Properties predicted by machine learning for real and hypothetical materials (not simulated directly)

With ML-DFT (r2SCAN), we obtain for crystalline CdNb on amorphous ZrO2 (remark: a learned potential made the glass) a unrelaxed work of separation of 2.19 J/m².
With ML-DFT (r2SCAN), we obtain for a largely disordered TaSi gate electrode on a-ZrO2, with 2 O/nm² at the interface (remark: a learned potential made the glass) a unrelaxed work of separation of 3.17 J/m².
Calculations on a Fe3Si gate electrode on a-SiO2 with ML-DFT (r2SCAN) (remark: a learned potential made the glass) yield a unrelaxed work of separation of 0.85 J/m².
Calculations on an IrV gate electrode on a-HfO2 with ML-DFT (r2SCAN) (remark: a learned potential made the glass) yield a unrelaxed work of separation of 3.16 J/m².
Calculations on crystalline MoAlN2 on amorphous HfSiO4 with ML-DFT (r2SCAN) (remark: a learned potential made the glass) yield a unrelaxed work of separation of 1.68 J/m².
With ML-DFT (r2SCAN), we obtain for Lu3Pb on amorphous SiO2 (remark: a learned potential made the glass) a unrelaxed work of separation of 2.08 J/m².
Calculations on Be3Sr on amorphous ZrO2 with ML-DFT (r2SCAN) (remark: a learned potential made the glass) yield a unrelaxed work of separation of 2.78 J/m².
Calculations on a largely disordered SiGa gate electrode on a-HfO2 with ML-DFT (r2SCAN) (remark: a learned potential made the glass) yield a unrelaxed work of separation of 1.78 J/m².
With ML-DFT (r2SCAN), we obtain for a largely disordered LuTi gate electrode on a-HfO2 (remark: a learned potential made the glass) a unrelaxed work of separation of 4.59 J/m².
With ML-DFT (r2SCAN), we obtain for largely disordered TiPt on amorphous SiO2 (remark: a learned potential made the glass) a unrelaxed work of separation of 2.58 J/m².
With ML-DFT (r2SCAN), we obtain for a crystalline PtW gate electrode on a-Al2O3 (remark: a learned potential made the glass) a unrelaxed work of separation of 2.37 J/m².
With ML-DFT (r2SCAN), we obtain for an Ir3Ag gate electrode on a-HfSiO4 (remark: a learned potential made the glass) a unrelaxed work of separation of 0.69 J/m².
With ML-DFT (r2SCAN), we obtain for a Mo3Ga gate electrode on a-HfO2 (remark: a learned potential made the glass) a unrelaxed work of separation of 1.68 J/m².
With ML-DFT (r2SCAN), we obtain for a Ru3Ti gate electrode on a-HfO2, with 2 O/nm² at the interface (remark: a learned potential made the glass) a unrelaxed work of separation of 3.05 J/m².
With ML-DFT (r2SCAN), we obtain for a W3Hf gate electrode on a-Al2O3 (remark: a learned potential made the glass) a unrelaxed work of separation of 3.10 J/m².
Calculations on a crystalline Ir3Pt gate electrode on a-Al2O3 with ML-DFT (r2SCAN) (remark: a learned potential made the glass) yield a unrelaxed work of separation of 1.22 J/m².
Calculations on a crystalline Ta gate electrode on a-HfSiO4, with 4.5 O/nm² at the interface with ML-DFT (r2SCAN) (remark: a learned potential made the glass) yield a unrelaxed work of separation of 1.71 J/m².
With ML-DFT (r2SCAN), we obtain for a ZnZr gate electrode on a-HfO2 (remark: a learned potential made the glass) a unrelaxed work of separation of 2.71 J/m².
Calculations on a Pt3Sr gate electrode on a-SiO2 with ML-DFT (r2SCAN) (remark: a learned potential made the glass) yield a unrelaxed work of separation of 1.25 J/m².
With ML-DFT (r2SCAN), we obtain for a NbW gate electrode on a-SiO2 (remark: a learned potential made the glass) a unrelaxed work of separation of 2.22 J/m².
Calculations on a W3La gate electrode on a-ZrO2 with ML-DFT (r2SCAN) (remark: a learned potential made the glass) yield a unrelaxed work of separation of 3.01 J/m².
Calculations on an In3Ti gate electrode on a-ZrO2 with ML-DFT (r2SCAN) (remark: a learned potential made the glass) yield a unrelaxed work of separation of 1.11 J/m².
Calculations on an Al3Sn gate electrode on a-SiO2 with ML-DFT (r2SCAN) (remark: a learned potential made the glass) yield a unrelaxed work of separation of 0.46 J/m².
Calculations on HfSi3 on amorphous SiO2 with ML-DFT (r2SCAN) (remark: a learned potential made the glass) yield a unrelaxed work of separation of 0.62 J/m².
Calculations on a crystalline NbZrN2 gate electrode on a-Al2O3, with 7 O/nm² at the interface with ML-DFT (r2SCAN) (remark: a learned potential made the glass) yield a unrelaxed work of separation of 3.96 J/m².
Calculations on a crystalline Hf3NbN4 gate electrode on a-SiO2 with ML-DFT (r2SCAN) (remark: a learned potential made the glass) yield a unrelaxed work of separation of 0.56 J/m².
With ML-DFT (r2SCAN), we obtain for a Zn3Ti gate electrode on a-HfO2 (remark: a learned potential made the glass) a unrelaxed work of separation of 1.88 J/m².
Calculations on a largely disordered La3Ir gate electrode on a-Al2O3, with 7 O/nm² at the interface with ML-DFT (r2SCAN) (remark: a learned potential made the glass) yield a unrelaxed work of separation of 2.95 J/m².
Calculations on a Pb3Zr gate electrode on a-SiO2 with ML-DFT (r2SCAN) (remark: a learned potential made the glass) yield a unrelaxed work of separation of 0.05 J/m².
With ML-DFT (r2SCAN), we obtain for a crystalline W3Zr gate electrode on a-HfO2 (remark: a learned potential made the glass) a unrelaxed work of separation of 3.49 J/m².
Calculations on Re3Zr on amorphous SiO2 with ML-DFT (r2SCAN) (remark: a learned potential made the glass) yield a unrelaxed work of separation of 2.23 J/m².
Calculations on a crystalline W3TiN4 gate electrode on a-ZrO2 with ML-DFT (r2SCAN) (remark: a learned potential made the glass) yield a unrelaxed work of separation of 2.67 J/m².